Estimated by a model fitted to DFT

ML-estimated r2SCAN predicts that Au migration by the interstitial mechanism in ZnTe [F-43m] (zinc-blende, charge -1) has a migration barrier of 0.69 eV.
ML-predicted r2SCAN gives Re migration by the interstitial mechanism in Si2N2O [Cmc21] (orthorhombic, charge +3) a migration barrier of 1.12 eV.
ML-estimated HSE06 predicts that migration of the Sn interstitial in anatase TiO2 (net charge 0) has a migration barrier of 1.02 eV.
ML-estimated r2SCAN gives migration of the Co interstitial in ZnSe (singly positive) a migration barrier of 0.44 eV.
ML-predicted r2SCAN gives the Na–vacancy pair moving on the Ru sublattice in Ru a migration barrier of 2.44 eV.
ML-estimated r2SCAN predicts that migration of the P interstitial in corundum Al2O3 (triply positive) has a migration barrier of 2.81 eV.
ML-r2SCAN predicts that migration of the C interstitial in tetragonal ZrO2 (net charge +4) has a migration barrier of 1.37 eV.
ML-predicted r2SCAN predicts that Pt migration by the vacancy mechanism in Ag [Fm-3m] (fcc, on Ag's site, paired with a vacancy of Ag) has a migration barrier of 0.89 eV.
ML-HSE06 gives Si migration by the interstitial mechanism in CaF2 [Fm-3m] (fluorite-type, charge 0) a migration barrier of 0.89 eV.
ML-predicted HSE06 predicts that Co migration by the interstitial mechanism in BN [F-43m] (zinc-blende, charge +3) has a migration barrier of 3.37 eV.
surrogate HSE06 gives migration of the Ta interstitial in ordered ferroelectric HfZrO4 (doubly positive) a migration barrier of 2.33 eV.
ML-estimated HSE06 predicts that migration of the Ta interstitial in cuprite Cu2O (triply positive) has a migration barrier of 0.99 eV.
ML-predicted HSE06 predicts that migration of the La interstitial in garnet Y3Al5O12 (triply positive) has a migration barrier of 1.68 eV.
ML-HSE06 predicts that migration of the Ti interstitial in GaN (net charge +4) has a migration barrier of 1.69 eV.
ML-estimated r2SCAN predicts that migration of the La interstitial in rhombohedral YOF (triply positive) has a migration barrier of 2.34 eV.
ML-predicted r2SCAN predicts that S migration by the vacancy mechanism in LiTaO3 [R3c] (rhombohedral, on O's site, paired with a vacancy of O, charge +2) has a migration barrier of 2.07 eV.
ML-estimated r2SCAN gives migration of the Co interstitial in bixbyite Sc2O3 (net charge 0) a migration barrier of 0.97 eV.
surrogate r2SCAN predicts that migration of the O interstitial in C54 TiSi2 has a migration barrier of 1.05 eV.
ML-estimated HSE06 gives migration of the C interstitial in Si (singly negative) a migration barrier of 0.69 eV.
estimated HSE06 predicts that migration of the Zr interstitial in hexagonal La2O3 (net charge +4) has a migration barrier of 1.62 eV.
ML-predicted HSE06 predicts that migration of the Re interstitial in ordered zinc-blende SiGe (doubly positive) has a migration barrier of 1.38 eV.
estimated r2SCAN predicts that migration of the Pd interstitial in β-Si3N4 (doubly positive) has a migration barrier of 0.39 eV.
ML-predicted r2SCAN predicts that migration of the Nb interstitial in MgO (net charge +5) has a migration barrier of 3.59 eV.
ML-r2SCAN gives migration of the Si interstitial in tetragonal SnO (net charge +4) a migration barrier of 1.53 eV.
ML-r2SCAN gives migration of the Mo interstitial in α-quartz GeO2 (net charge 0) a migration barrier of 1.49 eV.
estimated r2SCAN gives migration of the Ru interstitial in ZnO (doubly positive) a migration barrier of 1.43 eV.
ML-r2SCAN predicts that migration of the As interstitial in bulk 2H-WS2 (singly negative) has a migration barrier of 1.04 eV.
ML-predicted HSE06 gives W migration by the interstitial mechanism in GaAs [F-43m] (zinc-blende, charge 0) a migration barrier of 1.39 eV.
surrogate r2SCAN predicts that migration of the N interstitial in monoclinic HfO2 (triply negative) has a migration barrier of 2.33 eV.
ML-estimated r2SCAN gives the Re–vacancy pair moving on the Ga sublattice in β-Ga2O3 (singly positive) a migration barrier of 2.93 eV.
ML-HSE06 gives the P–vacancy pair moving on the O sublattice in wurtzite BeO (singly negative) a migration barrier of 5.29 eV.
ML-predicted HSE06 predicts that the Hf–vacancy pair moving on the Ga sublattice in GaSb (net charge -4) has a migration barrier of 2.09 eV.